Surrogate-model predictions

{"formula": "bulk 2H-WSe2", "case": "Fe interstitial, q = 0", "xc": "ML-r2SCAN", "hopping barrier for long-range diffusion [eV]": 1.09}
{"formula": "zinc-blende ZnSe", "case": "Cu_Zn + V_Zn complex [-2]", "xc": "ML-estimated r2SCAN", "migration barrier [eV]": 1.31}
{"formula": "orthorhombic Si2N2O", "case": "interstitially diffusing W with charge +1", "xc": "ML-predicted HSE06", "migration barrier [eV]": 0.85}
{"formula": "zinc-blende InP", "case": "Cl_P with a neighbouring V_P with charge +1", "xc": "ML-r2SCAN", "migration enthalpy [eV]": 2.2}
{"formula": "HfZrO4", "sg": "Pc", "case": "interstitial Cu atoms in the +1 charge state, ordered ferroelectric", "xc": "ML-r2SCAN", "migration barrier [eV]": 1.05}
{"formula": "C54 TiSi2", "case": "Ti-site Re with an adjacent Ti vacancy", "xc": "ML-predicted r2SCAN", "migration energy [eV]": 4.53}
{"formula": "MgO", "sg": "Fm-3m", "case": "Re migration by the vacancy mechanism, rock-salt, on Mg's site, paired with a vacancy of Mg, charge +3", "xc": "estimated HSE06", "migration energy [eV]": 3.37}
{"formula": "SrTiO3", "sg": "I4/mcm", "case": "interstitial chlorine diffusion, tetragonal, charge +3", "xc": "ML-estimated HSE06", "hopping barrier for long-range diffusion [eV]": 1.92}
{"formula": "TiO2", "case": "interstitial As atom with charge +3, anatase", "xc": "estimated r2SCAN", "migration enthalpy [eV]": 1.38}
{"formula": "HfSiO4", "case": "interstitial Fe atoms [+1], zircon-type", "xc": "ML-r2SCAN", "migration barrier [eV]": 0.47}
{"formula": "SiC", "sg": "P63mc", "case": "I migration by the vacancy mechanism, 4H, on C's site, paired with a vacancy of C, charge +1", "xc": "ML-r2SCAN", "hopping barrier for long-range diffusion [eV]": 5.1}
{"formula": "Ta", "case": "Mg on the Ta site paired with a Ta vacancy, bcc", "xc": "surrogate r2SCAN", "activation energy for migration [eV]": 0.82}
{"formula": "fluorite CaF2", "case": "Te(i) in charge state +2", "xc": "surrogate HSE06", "migration barrier [eV]": 1.52}
{"formula": "Y2O3", "case": "0 state of interstitial Cd atoms, bixbyite", "xc": "estimated r2SCAN", "migration barrier [eV]": 0.72}
{"formula": "GeO2", "sg": "P42/mnm", "case": "interstitial Cd diffusion, rutile, charge +2", "xc": "estimated HSE06", "migration barrier [eV]": 0.24}
{"formula": "BN", "sg": "F-43m", "case": "La interstitial in charge state +3, zinc-blende", "xc": "ML-estimated HSE06", "energy barrier for diffusion (excluding formation) [eV]": 2.95}
{"formula": "cubic zirconium(III) nitride (ZrN)", "sg": "Fm3̄m, cubic", "case": "vacancy-mediated vanadium diffusion on the Zr sublattice, rock-salt", "xc": "ML-estimated r2SCAN meta-GGA", "migration barrier [eV]": 3.95}
{"formula": "LaAlO3", "sg": "R-3c", "case": "Zr atom at an interstitial site [+2], rhombohedral", "xc": "surrogate r2SCAN", "rate-limiting migration barrier [eV]": 1.84}
{"formula": "TiN", "sg": "Fm-3m", "case": "Lu(Ti) diffusing via V(Ti), rock-salt", "xc": "ML-estimated r2SCAN", "rate-limiting migration barrier [eV]": 4.4}
{"formula": "SiO2", "case": "P(i)^+5, α-quartz", "xc": "ML-estimated r2SCAN", "energy barrier for diffusion (excluding formation) [eV]": 1.93}
{"formula": "ZnO", "sg": "P63mc", "case": "Mn migration by the interstitial mechanism, wurtzite, charge 0", "xc": "ML-estimated r2SCAN", "migration barrier [eV]": 0.55}
{"formula": "zinc-blende ZnTe", "case": "Zr(i)^+4", "xc": "ML-estimated r2SCAN", "diffusion barrier [eV]": 1.71}
{"formula": "fcc Ir", "case": "interstitial B atom", "xc": "surrogate r2SCAN", "kinetic barrier to long-range diffusion [eV]": 1.27}
{"formula": "TiC", "case": "Y_Ti–V_Ti pair, rock-salt", "xc": "surrogate r2SCAN", "migration energy [eV]": 4.96}
{"formula": "MoS2", "sg": "P63/mmc", "case": "interstitial O diffusion, bulk 2H, charge -2", "xc": "ML-predicted r2SCAN", "migration barrier [eV]": 1.63}
{"formula": "CdTe", "case": "diffusing P interstitials [-1], zinc-blende", "xc": "surrogate r2SCAN", "kinetic barrier to long-range diffusion [eV]": 0.72}
{"formula": "zinc-blende GaP", "case": "Ta on Ga moving with a neighbouring V_Ga [-1]", "xc": "ML-predicted r2SCAN", "kinetic barrier to long-range diffusion [eV]": 2.15}
{"formula": "YF3", "case": "+5 state of interstitially diffusing Sb, orthorhombic", "xc": "surrogate r2SCAN", "migration barrier [eV]": 2.37}
{"formula": "cuprite Cu2O", "case": "interstitial Cd [+2]", "xc": "ML-estimated r2SCAN", "long-range migration barrier [eV]": 0.38}
{"formula": "wurtzite GaN", "case": "Ni(Ga) diffusing via V(Ga) in charge state -2", "xc": "ML-estimated HSE06", "diffusion barrier [eV]": 2.24}
{"formula": "bixbyite In2O3", "case": "He interstitial with charge +2", "xc": "ML-predicted r2SCAN", "diffusion barrier [eV]": 1.09}
{"formula": "tetragonal ZrO2", "case": "Sn(i) [0]", "xc": "ML-estimated r2SCAN", "migration barrier [eV]": 1.26}